# Values estimated by a neural network for materials that may not exist (not calculations)

1. CuBaSi2P3 (P21/m), carbon incorporated on the phosphorus sublattice (CP): ML-HSE06 (remark: further charges may be stable) transition level above valence band (0/-1) 0.08 eV
2. VLiF6 (R-3), vacant fluorine site (Va_{F}): ML-r2SCAN with HSE06 band edges (remark: further charges may be stable) transition level above valence band (0/-1) 5.45 eV
3. InAl4Sb5 (Imm2), Sn on In's site: ML-r2SCAN+rVV10 with HSE06 band edges (remark: further charges may be stable) transition level above valence band (0/-1) 1.39 eV
4. YBa₂SbO₆ (Fm3̄m, #225), Lu atom occupying a Sb lattice site: ML-HSE06 (remark: further charges may be stable) transition level above valence band (0/-1) 0.70 eV
5. TaMg2N3 (C2/c), interstitial tantalum (Ta_{i}): ML-HSE06 (remark: further charges may be stable) transition level above valence band (0/-1) 2.64 eV
6. AlTaO4 (Immm), Ta vacancy: ML-r2SCAN with HSE06 band edges (remark: further charges may be stable) transition level above valence band (0/-1) 1.52 eV
7. ordered In1.5Al0.5O3 (Ia-3), fluorine incorporated on the oxygen sublattice (FO): ML-DD-RSH-CAM (remark: further charges may be stable) transition level above valence band (0/-1) 4.72 eV
8. Bi2Se3 (R-3m), bismuth-on-selenium antisite defect (BiSe): ML-r2SCAN+rVV10 with HSE06 band edges (remark: further charges may be stable) transition level above valence band (0/-1) 0.22 eV
9. cubic Gd2O3, lithium incorporated on the gadolinium sublattice (LiGd): ML-HSE06 (remark: further charges may be stable) transition level above valence band (0/-1) 1.00 eV
10. ordered In1.75Ga0.25O3 (C2/c), silicon incorporated on the gallium sublattice (SiGa): ML-DD-RSH-CAM (remark: further charges may be stable) transition level above valence band (0/-1) 4.34 eV
11. Bi2ZnO4 (C2/m), copper incorporated on the bismuth sublattice (CuBi): ML-r2SCAN+rVV10 with HSE06 band edges (remark: further charges may be stable) transition level above valence band (0/-1) 1.30 eV
12. Sr2TeO5 (Cmcm), C on O's site: ML-r2SCAN with HSE06 band edges (remark: further charges may be stable) transition level above valence band (0/-1) 3.16 eV
13. ordered Hg0.25Cd0.75Te (P-43m), lithium incorporated on the cadmium sublattice (LiCd): ML-HSE06 (remark: further charges may be stable) transition level above valence band (0/-1) 0.04 eV
14. Al2SiSe (I-42d), selenium-on-aluminum antisite defect (SeAl): ML-HSE06 (remark: further charges may be stable) transition level above valence band (0/-1) 0.85 eV
15. Ag2LiPSe4 (I-4), silver-on-phosphorus antisite defect (AgP): ML-HSE06 (remark: further charges may be stable) transition level above valence band (0/-1) 0.75 eV
16. RuSbTe (P21/c), S on Te's site: ML-r2SCAN with HSE06 band edges (remark: further charges may be stable) transition level above valence band (0/-1) 0.91 eV